Estimated by a model fitted to DFT

| crystal | functional | remark | work of separation [J/m²] |
|---|---|---|---|
| Ti2Se(110) on hexagonal MoTe2(0001) | surrogate r2SCAN+rVV10 | this method failed a lab check: work of separation | 1.34 |
| ScAl3(111) on Ba2TiSi2O8(100) | surrogate r2SCAN+rVV10 | this method failed a lab check: work of separation | 0.95 |
| Pt(111) on BaMoO3(111) | surrogate r2SCAN+rVV10 | - | 4.04 |
| P63mc MoN(10-10) on I4/mmm Rb2HgO2(001) | surrogate r2SCAN+rVV10 | this method failed a lab check: work of separation | 0.34 |
| Im-3m Na(100) on Pnnm CaBr2(100) | surrogate r2SCAN+rVV10 | this method failed a lab check: work of separation | 0.19 |
| FeP2(101) on BaO(100) | surrogate r2SCAN+rVV10 | - | 1.09 |
| Ni3Se2(01-12) on Pb(110) | surrogate r2SCAN+rVV10 | - | 1.21 |
| P63/mmc PdTe(10-10) on Cmc21 Sr2Nb2O7(010) | surrogate r2SCAN+rVV10 | this method failed a lab check: work of separation | 0.28 |